- BaFeSn (P6₃/mmc): ML-r2SCAN meta-GGA predicted band gap 0.00 eV